NiZn/AlN(0001̄) interface by ML-r²SCAN => energy per unit interface area 1.97 J/m2
Sr₂Ni(BO₃)₂ (C2/m) by ML-r2SCAN+U => hole effective mass 2.95 m_e
BaSm2ThGeS3 (P4/mmm) by ML-r²SCAN => ΔH_f -1.97 eV atom⁻¹
interface of Al₀.₂₅Ga₀.₇₅N with In₀.₁₂₅Al₀.₇₅Ga₀.₁₂₅N on GaN(0001) by ML-HSE06+SOC (remark: this method failed a lab check) => E_v(first layer) - E_v(second layer) 0.18 eV
amorphous scandium-germanium-selenium-sulfur (16 at.% Sc, 39 at.% Ge, 11 at.% Se and 34 at.% S) by ML-r2SCAN+D3 (remark: a learned potential made the glass) => predicted bandgap energy with band tails omitted 1.72 eV
Zr6TiSnS16 (R-3m) by ML-r²SCAN => average lattice thermal conductivity κ_L at 300 K without isotope scattering (Boltzmann transport equation, r2SCAN) 3.6 W/m-K
Ca₂SbZn₇ (P4̄m2), paired Sb-on-Zn and Zn-on-Sb antisites, charge: 0 by ML-r²SCAN => total energy change on exchanging the positions of two nearby atoms 0.88 eV
La₂AlInO₆ (P2₁/c) by ML-r²SCAN => static dielectric constant 23.9
F-43m GaN(111)A on P41212 TeO2(110) by ML-r2SCAN+rVV10 with HSE06 band edges => E_v(film) - E_v(substrate) 0.00 eV
TlAgCoCl4 (I-4) by ML-r2SCAN+U+rVV10 => hole effective mass 3.6 m_e
NbSn₂/c-BN(001) interface by ML-r2SCAN with HSE06 band edges (remark: this method failed a lab check) => n-SBH 3.07 eV
Pmmn CuTe(001) on Pm-3m LaAlO3(110) by ML-r2SCAN+rVV10 with HSE06 band edges (remark: this method failed a lab check) => n-SBH 2.30 eV